Surrogate-model predictions

| Compound | Theory | Remark | Result |
|---|---|---|---|
| AlTaO₄(001) [Pbcn] on a SrZnF₄(101) [I4₁/a] substrate | ML-predicted r2SCAN+rVV10 | - | interface separation energy 1.21 J m⁻² |
| Y₂C₃(110) [I4̄3d] on a Ni₃Ge(110) [Pm3̄m] substrate | ML-predicted r2SCAN+rVV10 | - | interface separation energy 3.55 J m⁻² |
| Pm-3m YPt3(110) on Pnma SrNbO3(100) | ML-predicted r2SCAN+rVV10 | - | interface separation energy 3.91 J m⁻² |
| Ag(111) [Fm3̄m] on a SrCuAs(0001) [P6₃/mmc] substrate | ML-predicted r2SCAN+rVV10 | this method failed a lab check: work of separation | interface separation energy 0.94 J m⁻² |
| Re(0001)/TaN(101̄1) (ε-TaN structure) interface | ML-predicted r2SCAN+rVV10 | this method has passed no lab check, and failed one on pairs that react | work of interfacial separation per unit area 3.81 J m⁻² |
| Cmcm ZrGe2(010) on I-42d AgInTe2(110) | ML-predicted r2SCAN+rVV10 | this method failed a lab check: work of separation | interface separation energy 1.31 J m⁻² |
| NbIr(101) [P4/mmm] on a Sb₂Te(0001) [P3̄m1] substrate | ML-predicted r2SCAN+rVV10 | - | interface separation energy 1.79 J m⁻² |
| TaNi₂(112) [I4/mmm] on a TiW(100) [Fd3̄m] [bcc (100)] substrate | ML-predicted r2SCAN+rVV10 | - | interface separation energy 5.4 J m⁻² |
| I-42m Ag2ZnSnS4(001) on Pnma MoO3(100) | ML-predicted r2SCAN+rVV10 | - | interface separation energy 0.41 J m⁻² |
| Rh(111) [Fm3̄m] on a SiO₂(110) [I4̄2d] substrate | ML-predicted r2SCAN+rVV10 | this method failed a lab check: work of separation | interface separation energy 1.63 J m⁻² |
| Ti₃B₄(001) [Immm] on a ScNbO₄(010) [P2/c] substrate | ML-predicted r2SCAN+rVV10 | this method failed a lab check: work of separation | interface separation energy 1.9 J m⁻² |
| BaAg₅(101̄0) [P6/mmm] on a CuBSe₂(110) [I4̄2d] substrate | ML-predicted r2SCAN+rVV10 | this method failed a lab check: work of separation | interface separation energy 0.97 J m⁻² |
| NbN(100) [Fm3̄m] on a V₃B₂(110) [P4/mbm] substrate | ML-predicted r2SCAN+rVV10 | - | interface separation energy 3.84 J m⁻² |
| Au(001)/HfN(001) (rock salt structure) interface | ML-predicted r2SCAN+rVV10 | this method has passed no lab check, and failed one on pairs that react | work of interfacial separation per unit area 2.82 J m⁻² |
| TbNiSb(100) [F4̄3m] on a MgB₄(101) [Pnma] substrate | ML-predicted r2SCAN+rVV10 | - | interface separation energy 2.19 J m⁻² |
| Cmcm ZrGe2(010) on P6/mmm LaGa2(0001) | ML-predicted r2SCAN+rVV10 | - | interface separation energy 3.01 J m⁻² |
| Cmcm Pd3Te2(010) on I41/amd YSi2(103) | ML-predicted r2SCAN+rVV10 | - | interface separation energy 2.23 J m⁻² |
| RuAl(110)/RuSi(110) (caesium chloride structure) interface | ML-predicted r2SCAN+rVV10 | this method has passed no lab check, and failed one on pairs that react | work of interfacial separation per unit area 4.42 J m⁻² |
| NaHF₂(011̄2) [R3̄m] on a HfO₂(101̄) [P2₁/c] substrate | ML-predicted r2SCAN+rVV10 | - | interface separation energy 1.19 J m⁻² |
| FePt(101) [P4/mmm] on a Ti₅Te₄(100) [I4/m] substrate | ML-predicted r2SCAN+rVV10 | - | interface separation energy 1.31 J m⁻² |
| Ru(0001) [P6₃/mmc] on an IrGe₄(0001) [P3₁21] substrate | ML-predicted r2SCAN+rVV10 | - | interface separation energy 3.51 J m⁻² |
| Mo₂N(001) [I4₁/amd] on a Ru(101̄0) [P6₃/mmc] substrate | ML-predicted r2SCAN+rVV10 | - | interface separation energy 4.36 J m⁻² |
| Fm-3m Pt(100) on P4/mmm MnPd(101) | ML-predicted r2SCAN+rVV10 | - | interface separation energy 4.4 J m⁻² |
| Ir₂P(111) [Fm3̄m] on a PdCu₃(111) [Pm3̄m] substrate | ML-predicted r2SCAN+rVV10 | - | interface separation energy 3.15 J m⁻² |
| IrO₂(100) [P4₂/mnm] on a KErS₂(0001) [R3̄m] substrate | ML-predicted r2SCAN+rVV10 | this method failed a lab check: work of separation | interface separation energy 0.63 J m⁻² |
| Sr₂PdO₃(001) [Immm] on a BaNb₂O₆(010) [C222₁] substrate | ML-predicted r2SCAN+rVV10 | - | interface separation energy 0.64 J m⁻² |
| P63/mmc Ti2AlN(0001) on Fdd2 Sr3As4(010) | ML-predicted r2SCAN+rVV10 | this method failed a lab check: work of separation | interface separation energy 2.94 J m⁻² |
| LiZn(111) [Fd3̄m] on an Ag(111) [Fm3̄m] substrate | ML-predicted r2SCAN+rVV10 | - | interface separation energy 1.48 J m⁻² |
| PtGe₂(110) [Pnnm] on a VRh₃(110) [Pm3̄m] substrate | ML-predicted r2SCAN+rVV10 | - | interface separation energy 3.72 J m⁻² |
| Ti₂N(210) [P4₂/mnm] on a Li₃PO₄(101) [Pnma] substrate | ML-predicted r2SCAN+rVV10 | this method failed a lab check: work of separation | interface separation energy 1.25 J m⁻² |
| BeSe(111)A [F4̄3m] on an InN(0001)B [P6₃mc] substrate | ML-predicted r2SCAN+rVV10 | - | interface separation energy 3.7 J m⁻² |
| Fm-3m Cu(111) on Pm-3n Nb3Au(110) | ML-predicted r2SCAN+rVV10 | - | interface separation energy 3.7 J m⁻² |